Estimated by a model fitted to DFT

Formula & Symmetry & Case & Theory & Remark & Result \\
\hline
ZnO & P63mc & -2 state of Ge_Zn + V_Zn complex, wurtzite & surrogate HSE06 & - & kinetic barrier to long-range diffusion 1.41 eV \\
rhombohedral LaAlO3 & R-3c & B_Al-Zn_La pair & ML-HSE06 & shallow levels aren't counted & transition level above valence band (-1/-3) 5.02 eV \\
monoclinic HfO2 & - & interstitial Mn atom and an interstitial K atom on neighbouring sites & surrogate HSE06 & shallow levels aren't counted & charge transition level (0/-1) below the conduction band minimum 0.19 eV \\
wurtzite AlN & P63mc & nearest-neighbour configuration of an interstitial Be atom and a single C atom replacing N & estimated HSE06 & shallow levels aren't counted & energy of the +2/+1 transition above the valence band top 0.04 eV \\
SrTiO3 & I4/mcm & F_O with a neighbouring V_O with charge +3, tetragonal & ML-estimated r2SCAN & - & migration barrier 0.73 eV \\
bixbyite In2O3 & Ia-3 & C on In's site next to Ni on In's site & ML-HSE06 & - & binding energy for E_F pinned at the host's own trapped hole's level 0.46 eV \\
baddeleyite (ZrO2) & - & Re on the Zr sublattice in the first coordination shell of Cl occupying one O site & ML-estimated HSE06 & - & neutral-state association energy 0.95 eV \\
silicon & - & Ti occupying one Si site adjacent to Au on the Si sublattice & ML-predicted HSE06 & - & E_B (neutral) 0.65 eV \\
MgO & Fm-3m & Ti on Mg's site next to interstitial vanadium (V, which isn't a vacancy) & estimated HSE06 & - & binding energy (positive if they attract) (between neutral defects) 0.92 eV \\
SiC & - & S_C + V_C complex, q = -2, 4H & surrogate r2SCAN & - & diffusion barrier 3.91 eV \\
quartz-type GeO2 & - & extra, interstitial Cr atom paired with an extra, interstitial Na atom & ML-estimated HSE06 & - & complex binding energy, Cr_i(0) + Na_i(-1) → Cr_i–Na_i(-1) 0.94 eV \\
GaP & F-43m & Ta_int in charge state +2, zinc-blende & estimated HSE06 & - & hopping barrier for long-range diffusion 1.74 eV \\
crystalline InGaZnO4, with Ga and Zn ordered in rows & - & 1NN complex of the Mn_i defect with Si occupying one Ga site & ML-estimated HSE06 & - & binding energy of the pair in charge state +1 0.15 eV \\
Hf0.5Zr0.5O2 in hafnia's polar orthorhombic form, with Hf and Zr in alternate (001) planes & - & nearest-neighbour configuration of substitutional Mg on the Hf site and the As-on-O substitution & surrogate HSE06 & shallow levels aren't counted & depth of the +5/+3 level below the CBM 4.31 eV \\
α-Al2O3 & - & nearest-neighbour configuration of one Cu atom in place of a host Al atom and a single Mg atom replacing Al & ML-HSE06 & - & complex binding energy, Cu_Al(+1) + Mg_Al(+1) → Cu_Al–Mg_Al(+2) 0.24 eV \\
sinoite (Si2N2O) & - & nearest-neighbor pair of a chlorine atom at an interstitial site and a nitrogen vacancy & ML-HSE06 & - & energy released by the reaction v_N(+1) + Cl_i(0) → v_N–Cl_i(+1) 2.67 eV \\